Estimates, from a fitted model

# ML-estimated average volume per atom [Å^3]; ML-estimated thermal conductivity κ [W/(m K)]
AlCl6Fe is 24 1.70
Cs2Pd3Cl2F6 is 21 1.23
Ge0.4Sn0.6O2 is 10.9 38.9
La6Zn6As2Pd3O24 is 13.6 1.93
MoH8S4N1.92Pd0.08 is 13.4 2.17
C6F6CdN4O4 is 14.2 1.60
As4OsW3 is 16.0 8.3
Rb4Sn(PdI4)3 is 40 0.392